At the ML-r2SCAN with HSE06 band edges level, HfSi2 on GaN(0001) (remark: this method failed a lab check) shows an electron Schottky barrier of 0.28 eV.
At the ML-HSE06 with spin–orbit coupling level, the interface of InxGa1−xAs (x = 0.5625) with AlAs1−xPx (x = 0.4375), (001) orientation, at the in-plane lattice constant of In0.625Al0.375As (remark: this method failed a lab check) shows a VBM of In0.5625Ga0.4375As relative to AlAs0.5625P0.4375 of 0.43 eV.
According to ML-r2SCAN+rVV10, NiPt2Ge6 (space group C2/m) has a Drude plasma frequency of 4.09 eV.
At the ML-r2SCAN+rVV10 with HSE06 band edges level, substitutional Nb on the Mo site in molybdenum sulfide selenide (MoSeS) (space group P-3m1) (in the growth limit that most favours this defect) (remark: further charges may be stable) shows a defect formation energy E^f for a mid-gap Fermi level of -0.33 eV.
According to an ML model of a dielectric-dependent hybrid with spin–orbit coupling, BiScO3/SrSnO3 on KNbO3(001) (remark: this method failed a lab check) has a CBM of SrSnO3 relative to BiScO3 of -0.52 eV.
According to ML-r2SCAN, SnTaNbO4N2 (space group P1) has an E_form of -2.00 eV atom⁻¹.
According to ML-r2SCAN, GdNiGe2 (space group Cmcm) has an E_form of -0.73 eV atom⁻¹.
At the ML-r2SCAN+rVV10 level, BaF2 (110)/tetragonal HfO2 (100), fit 4 (remark: this method failed a lab check) shows an ideal work of separation of 1.21 J/m2.
According to ML-r2SCAN, DyPt4Cd (space group F-43m) (remark: without LO-TO splitting) has a top zone-centre optical mode of 234 cm^-1.
At the ML-r2SCAN+rVV10 level, CuAsSe3F6 (space group C2/m) (remark: without LO-TO splitting) shows a top zone-centre optical mode of 663 cm^-1.
According to ML-r2SCAN with HSE06 band edges, substitutional Si on the B site in rubidium orthoborate (Rb3BO3) (space group R-3c) (in the growth limit that most favours this defect) (remark: further charges may be stable) has a defect formation energy E^f for a mid-gap Fermi level of 1.74 eV.
At the ML-HSE06 level, MgAl2In2HgSe8 (space group P3m1) shows an electronic dielectric constant of 6.56.